Estimates for ideal, clean interfaces

We ran surrogate r²SCAN+rVV10 on Sn(100) on top of S-terminated Ti2SC(0001) (211 MAX type) (remark: this method has passed no lab check, and failed one on pairs that react) and found that its work of separation is 1.1 J/m².
When TaB2(10-11) on top of Mg(0001) is calculated with surrogate r²SCAN+rVV10, the work of separation is 1.9 J/m².
We ran surrogate r²SCAN+rVV10 on MgAu(110) on top of TaSi2(10-10) and found that its work of separation is 2.2 J/m².
When Al(111) on top of B-terminated TiB2(0001) (aluminium diboride type) is calculated with surrogate r²SCAN+rVV10 (remark: this method has passed no lab check, and failed one on pairs that react), the work of separation is 3.4 J/m².
We ran surrogate r²SCAN+rVV10 on P213 PdGa(111) on Cmcm HfTe5(010) and found that its work of separation is 1.1 J/m².
We ran surrogate r²SCAN+rVV10 on Fm-3m Ag(111) on F-43m BeSe(111)A (remark: this method failed a lab check: work of separation) and found that its work of separation is 0.8 J/m².
When Im-3m Nb(110) on Fm-3m MnS(100) is calculated with surrogate r²SCAN+rVV10 (remark: this method failed a lab check: work of separation), the work of separation is 2.2 J/m².
We ran surrogate r²SCAN+rVV10 on Pm-3m SrMg(111) on P63/mmc La(0001) and found that its work of separation is 1.5 J/m².
We ran surrogate r²SCAN+rVV10 on Y3Ge5(001) on top of KF(100) (remark: this method failed a lab check: work of separation) and found that its work of separation is 0.2 J/m².
When CuAl2(211) on top of Pd(100) is calculated with surrogate r²SCAN+rVV10, the work of separation is 4.8 J/m².
When YGe(010) on top of Ru5Si3(110) is calculated with surrogate r²SCAN+rVV10, the work of separation is 3.5 J/m².
We ran surrogate r²SCAN+rVV10 on Ni2Si(001) on top of cubic C(110) (remark: this method failed a lab check: work of separation) and found that its work of separation is 4.3 J/m².
We ran surrogate r²SCAN+rVV10 on P-6m2 LiPd(10-11) on Pnma NiSi(001) and found that its work of separation is 2.9 J/m².
We ran surrogate r²SCAN+rVV10 on YCo5(10-10) on top of hexagonal CdSe(11-20) (remark: this method failed a lab check: work of separation) and found that its work of separation is 1.7 J/m².
We ran surrogate r²SCAN+rVV10 on Fm-3m LaSb(100) on Pna21 ZnSiN2(010) (remark: this method failed a lab check: work of separation) and found that its work of separation is 1.1 J/m².
We ran surrogate r²SCAN+rVV10 on As2Te3(100) on top of BaCu4S3(010) and found that its work of separation is 0.6 J/m².
When Sb2Te(0001) on top of Sn(101) is calculated with surrogate r²SCAN+rVV10, the work of separation is 0.6 J/m².
We ran surrogate r²SCAN+rVV10 on P-3m1 Ti2O(10-10) on P4/mbm Mo3B2(100) and found that its work of separation is 5.2 J/m².
When V(110) on top of W-terminated WC(0001) (tungsten carbide type) is calculated with surrogate r²SCAN+rVV10 (remark: this method has passed no lab check, and failed one on pairs that react), the work of separation is 6.1 J/m².
When Na(110) on top of B6As(10-11) is calculated with surrogate r²SCAN+rVV10 (remark: this method failed a lab check: work of separation), the work of separation is 1.7 J/m².
When R-3m AgScO2(01-12) on 4H SiC(10-10) is calculated with surrogate r²SCAN+rVV10, the work of separation is 2.3 J/m².
When Ta5Si3(110) on top of SrCl2(111) is calculated with surrogate r²SCAN+rVV10 (remark: this method failed a lab check: work of separation), the work of separation is 0.7 J/m².
When HfMo2(110) on top of Sr3SnO(100) is calculated with surrogate r²SCAN+rVV10, the work of separation is 2.1 J/m².
When Ni3B(010) on top of HfSe2(0001) is calculated with surrogate r²SCAN+rVV10 (remark: this method failed a lab check: work of separation), the work of separation is 1.5 J/m².
When Ni3Ge(110) on top of TiGe2(010) is calculated with surrogate r²SCAN+rVV10, the work of separation is 3.8 J/m².
We ran surrogate r²SCAN+rVV10 on Im-3m Fe(110) on P3121 GeO2(10-11) (remark: this method failed a lab check: work of separation) and found that its work of separation is 2.1 J/m².
When Sn(100) on top of NiS(10-11) is calculated with surrogate r²SCAN+rVV10, the work of separation is 1.3 J/m².
We ran surrogate r²SCAN+rVV10 on Ti2N(111) on top of Os(10-10) and found that its work of separation is 5.7 J/m².
When MgPSe3(0001) on top of Li2O(111) is calculated with surrogate r²SCAN+rVV10, the work of separation is 0.3 J/m².
We ran surrogate r²SCAN+rVV10 on Ru(0001) on top of ReB2(11−20) (rhenium diboride type) (remark: this method has passed no lab check, and failed one on pairs that react) and found that its work of separation is 5.5 J/m².
When Ag(110) on top of Ba2ZnN2(101) is calculated with surrogate r²SCAN+rVV10 (remark: this method failed a lab check: work of separation), the work of separation is 1 J/m².
We ran surrogate r²SCAN+rVV10 on TaGe2(10-11) on top of NaInS2(10-14) (remark: this method failed a lab check: work of separation) and found that its work of separation is 0.8 J/m².